# Learned estimates of DFT results (not calculations)

Calculations on BeCaHP (P3m1, #156) (at 300 K) with ML-r2SCAN yield a κ_lat without phonon-isotope scattering of 13 W/m-K.

Calculations on AgBi4Cs3Nb2O12 (Pnnm, #58) (temperature: 300) with ML-r2SCAN yield a mean κ_lat at 300 K with no phonon–isotope scattering (r2SCAN phonon BTE) of 1.2 W/m-K.

Calculations on Al6F26In3V2 (P1, #1) (at 300 K) with ML-r²SCAN+U yield a κ_lat without phonon-isotope scattering of 1.3 W/m-K.

With ML-r²SCAN+U, we obtain for Mg4NiO5 (C2/m, #12) (at 300 K) a κ_lat without phonon-isotope scattering of 27 W/m-K.

Calculations on YLiCr2O8 (I-4) (at 300 K) with ML-r2SCAN yield a κ_lat without phonon-isotope scattering of 2.8 W/m-K.

With ML-r2SCAN, we obtain for Ag2CaSiTe4 (I-4, #82) (temperature: 300) a mean κ_lat at 300 K with no phonon–isotope scattering (r2SCAN phonon BTE) of 0.4 W/m-K.

Calculations on A-type terbium(III) oxide (at 300 K) with ML-r2SCAN yield a κ_lat without phonon-isotope scattering of 6 W/m-K.

Calculations on Cs2Be2Si8O19 (C2) (at 300 K) with ML-r2SCAN yield a κ_lat without phonon-isotope scattering of 2.2 W/m-K.